ML-r2SCAN+rVV10 gives Sc8FeSi4Ni3 (P6_3/mmc, hexagonal) a predicted band gap Eg of 0.00 eV.
ML-r2SCAN with HSE06 band edges predicts that F replacing O in PtSm2BaO5 (P4/mbm, tetragonal) (remark: further charges may be stable; 4f levels left out) has a (1+/0) donor level above the valence band of 2.90 eV.
ML-r2SCAN+rVV10 predicts that GaAgGeF6 (P3m1, trigonal) has a B0 of 38.3 GPa.
ML-r2SCAN+U gives VBe19O20 (P4_2/mmc, tetragonal) (remark: without LO-TO splitting) a highest-frequency Γ mode without LO–TO splitting of 1024 cm-1.
ML-r2SCAN+U predicts that ZrMoO5 (C2/c) (remark: without LO-TO splitting) has a highest-frequency Γ mode without LO–TO splitting of 979 cm-1.
ML-r2SCAN+rVV10 with HSE06 band edges gives Al replacing Mg in BeMg3Te4 (P-43m, cubic) (remark: further charges may be stable) a (1+/0) donor level above the valence band of 2.71 eV.
ML-r2SCAN gives Mo8Tl10Nb12C9N6 (P-3m1, trigonal) (remark: without LO-TO splitting) a highest-frequency Γ mode without LO–TO splitting of 812 cm-1.
ML-r2SCAN predicts that LaSn4B5O13 (Aea2) has an effective mass of electrons of 1.38 m₀.
an ML model of a dielectric-dependent hybrid + spin-orbit coupling predicts that the NaTaO3/LaLu0.25Sc0.75O3 interface, (001) orientation, at the in-plane lattice constant of Ba0.5Pb0.5TiO3 (remark: this method failed a lab check) has a VBM of NaTaO3 relative to LaSc0.75Lu0.25O3 of -0.42 eV.
ML-r2SCAN+rVV10 with HSE06 band edges gives BaNbO3(110)/Ba5Sb4(100) (remark: this method failed a lab check) a barrier height ΦBn of 0.15 eV.
ML-r2SCAN+rVV10 gives Im-3m Li(100) on I-4 Hg2GeSe4(001) (remark: this method failed a lab check) an ideal work of separation of 2.33 J m⁻².
ML-r2SCAN predicts that Sn3Ti on amorphous HfO2 (remark: a learned potential made the glass) has an unrelaxed W_sep of 1.02 J m⁻².